Q: What does ML-r2SCAN+rVV10 with HSE06 band edges give for Cs<sub>2</sub>O(10-14) on CaHBr(001)?
A: The conduction-band edge of Cs<sub>2</sub>O above that of CaHBr is 1.44 eV.

Task: estimate the ML-r2SCAN+rVV10 with HSE06 band edges result for Pa-3 PtAs2(100) on F-43m InP(100), fit 2.
Answer: conduction-band edge of PtAs<sub>2</sub> above that of InP -0.19 eV

Task: estimate the ML-r2SCAN+rVV10 with HSE06 band edges result for F-43m InP(110) on Cmcm Al2TiO5(010).
Answer: conduction-band edge of InP above that of Al<sub>2</sub>TiO<sub>5</sub> -0.33 eV

Q: What does ML-r2SCAN+rVV10 with HSE06 band edges give for ZrSe<sub>3</sub>(001) on SiO<sub>2</sub>(001) (P4<sub>1</sub>2<sub>1</sub>2)?
A: The conduction-band edge of ZrSe<sub>3</sub> above that of SiO<sub>2</sub> is -3.40 eV.

Task: estimate the ML-r2SCAN+rVV10 with HSE06 band edges result for ZnSe(100) on Sr<sub>2</sub>OIF(010) (Cmme).
Answer: conduction-band edge of ZnSe above that of Sr<sub>2</sub>OIF -1.06 eV

Q: What does ML-r2SCAN+rVV10 with HSE06 band edges give for PbSe(100) on In<sub>4</sub>Te<sub>3</sub>(010)?
A: The conduction-band edge of PbSe above that of In<sub>4</sub>Te<sub>3</sub> is -0.36 eV.

Task: estimate the ML-r2SCAN+rVV10 with HSE06 band edges result for ε-GaSe(0001) on MoSe<sub>2</sub>(0001).
Answer: conduction-band edge of GaSe above that of MoSe<sub>2</sub> 0.28 eV

Q: What does ML-r2SCAN+rVV10 with HSE06 band edges give for P21/c Ba2TiO4(10-1) on F-43m GaP(110)?
A: The conduction-band edge of Ba<sub>2</sub>TiO<sub>4</sub> above that of GaP is 0.85 eV.

Q: What does ML-r2SCAN+rVV10 with HSE06 band edges give for monoclinic HfZrO<sub>4</sub>(001) [ferroelectric hafnia (100)] on HfS<sub>3</sub>(001)?
A: The conduction-band edge of HfZrO<sub>4</sub> above that of HfS<sub>3</sub> is 2.07 eV.

Task: estimate the ML-r2SCAN+rVV10 with HSE06 band edges result for F-43m InP(110) on Pm-3m SrTiO3(100).
Answer: conduction-band edge of InP above that of SrTiO<sub>3</sub> 0.09 eV

Q: What does ML-r2SCAN+rVV10 with HSE06 band edges give for CuBr(110) on CuRhO<sub>2</sub>(10-14)?
A: The conduction-band edge of CuBr above that of CuRhO<sub>2</sub> is 0.04 eV.

Task: estimate the ML-r2SCAN+rVV10 with HSE06 band edges result for Bi<sub>2</sub>O<sub>2</sub>S(021) on CuAlS<sub>2</sub>(101), lattice match 2.
Answer: conduction-band edge of Bi<sub>2</sub>O<sub>2</sub>S above that of CuAlS<sub>2</sub> -2.50 eV